Crystal & Symmetry & Functional & Remark & Minimum lattice thermal conductivity [W m-1 K-1] \\
\hline
LaRh2Hf2B & P4/mmm & ML-DFT-r2SCAN & probably metallic, and in good metals electrons carry most of the heat & 0.715 \\
Ge$_{11}$La$_{3}$Mn$_{3}$Ru$_{2}$Tm & I4/mmm, tetragonal & ML-DFT-r2SCAN & probably metallic, and in good metals electrons carry most of the heat & 0.770 \\
AgF$_{8}$Li$_{4}$ & C2/m, monoclinic & ML-DFT-r2SCAN & - & 1.13 \\
SrKNCa6 & P-31c & ML-DFT-r2SCAN & probably metallic, and in good metals electrons carry most of the heat & 0.392 \\